Estimated by a model fitted to DFT

Pbcn W2C(101) on C2/m AlNbO4(001) was studied in surrogate r2SCAN+rVV10 (remark: this method failed a lab check: work of separation), where its ideal work of separation (W_sep) equals 1.28 J/m².
Within surrogate r2SCAN+rVV10, the InBr (010)/Cu2CdSnTe4 (001) interface is found to have an ideal work of separation (W_sep) of 0.4 J/m².
the Er2O2Se (0001)/KBr (100) interface was studied in surrogate r2SCAN+rVV10, where its ideal work of separation (W_sep) equals 0.28 J/m².
P-3m1 Ta2C(01-11) on Fm-3m Rh2P(110) was studied in surrogate r2SCAN+rVV10, where its ideal work of separation (W_sep) equals 3.86 J/m².
Sc-terminated aluminium diboride-type ScB2 (0001) with a Ca (001) overlayer was studied in surrogate r2SCAN+rVV10 (remark: this method has passed no lab check, and failed one on pairs that react), where its separation work equals 1.5 J/m².
the Fe4N (111)/TlSbTe2 (0001) interface was studied in surrogate r2SCAN+rVV10 (remark: this method failed a lab check: work of separation), where its ideal work of separation (W_sep) equals 0.7 J/m².
Within surrogate r2SCAN+rVV10, the V5Si3 (100)/ScAuSn (110) interface (remark: this method failed a lab check: work of separation) is found to have an ideal work of separation (W_sep) of 3.05 J/m².
P-6m2 ZrTe(10-10) on I4/mcm Zr2Ni(110) was studied in surrogate r2SCAN+rVV10, where its ideal work of separation (W_sep) equals 2.1 J/m².
the SrTl (110)/Ti3Se4 (10-10) interface was studied in surrogate r2SCAN+rVV10, where its ideal work of separation (W_sep) equals 1.1 J/m².
Within surrogate r2SCAN+rVV10, the Ta2N (10-10)/Li (110) interface is found to have an ideal work of separation (W_sep) of 2.46 J/m².
Within surrogate r2SCAN+rVV10, the Ni2Ge (001)/Li (110) interface is found to have an ideal work of separation (W_sep) of 2.44 J/m².
the TaNi2 (001)/ErMg (111) interface was studied in surrogate r2SCAN+rVV10, where its ideal work of separation (W_sep) equals 3.57 J/m².
Within surrogate r2SCAN+rVV10, the PtIn2 (111)/NdB6 (111) interface is found to have an ideal work of separation (W_sep) of 1.14 J/m².
Within surrogate r2SCAN+rVV10, the Ti3O (0001)/HoTl (111) interface is found to have an ideal work of separation (W_sep) of 3.1 J/m².
Within surrogate r2SCAN+rVV10, the V (100)/orthorhombic perovskite BaTiO3 (100) interface (remark: this method failed a lab check: work of separation) is found to have an ideal work of separation (W_sep) of 3.2 J/m².
the Cu2SnTe3 (101)/TeO2 (110) interface was studied in surrogate r2SCAN+rVV10 (remark: this method failed a lab check: work of separation), where its ideal work of separation (W_sep) equals 0.56 J/m².
the PtSi (100)/MnPt (001) interface was studied in surrogate r2SCAN+rVV10, where its ideal work of separation (W_sep) equals 3.55 J/m².
Within surrogate r2SCAN+rVV10, the AuSn (10-11)/Y2Ge2O7 (001) interface (remark: this method failed a lab check: work of separation) is found to have an ideal work of separation (W_sep) of 0.9 J/m².
Within surrogate r2SCAN+rVV10, Cmcm BaPd(010) on Pnma NdBO3(101) (remark: this method failed a lab check: work of separation) is found to have an ideal work of separation (W_sep) of 0.7 J/m².
rhombohedral trifluoride-type AlF3 (01−12) with a Ni (001) overlayer was studied in surrogate r2SCAN+rVV10 (remark: this method failed a lab check: a work of adhesion's change between two substrates), where its separation work equals 0.49 J/m².
Within surrogate r2SCAN+rVV10, TiN(001) on Y2Si2O7(111) (thortveitite structure) (remark: this method failed a lab check: a work of adhesion's change between two substrates) is found to have a separation work of 0.95 J/m².
Within surrogate r2SCAN+rVV10, the Cu (110)/Ni2Si (001) interface is found to have an ideal work of separation (W_sep) of 4.16 J/m².
P4/mmm CoPt(100) on Pm-3n Nb3Te(111) was studied in surrogate r2SCAN+rVV10, where its ideal work of separation (W_sep) equals 4.87 J/m².
Within surrogate r2SCAN+rVV10, the Mo3Si (100)/Hf (10-11) interface is found to have an ideal work of separation (W_sep) of 4.38 J/m².
the HoS (100)/Ir3Si (110) interface was studied in surrogate r2SCAN+rVV10, where its ideal work of separation (W_sep) equals 3.04 J/m².
Fm-3m Pb(100) on P21212 Pd7Se4(010) was studied in surrogate r2SCAN+rVV10, where its ideal work of separation (W_sep) equals 1.82 J/m².
the Mo2B (211)/Nb (110) interface was studied in surrogate r2SCAN+rVV10, where its ideal work of separation (W_sep) equals 5.35 J/m².
Within surrogate r2SCAN+rVV10, the YPd3 (111)/FeNi (001) interface is found to have an ideal work of separation (W_sep) of 3.21 J/m².
the AlF3 (01-12)/Rb2O (110) interface was studied in surrogate r2SCAN+rVV10, where its ideal work of separation (W_sep) equals 0.51 J/m².
Within surrogate r2SCAN+rVV10, the Nb (100)/Ta2Se3 (10-1) interface is found to have an ideal work of separation (W_sep) of 2.35 J/m².
Within surrogate r2SCAN+rVV10, the Hf2Te (001)/Ti2AlN (0001) interface is found to have an ideal work of separation (W_sep) of 2.64 J/m².
the TiSi (210)/Rh (111) interface was studied in surrogate r2SCAN+rVV10, where its ideal work of separation (W_sep) equals 4.64 J/m².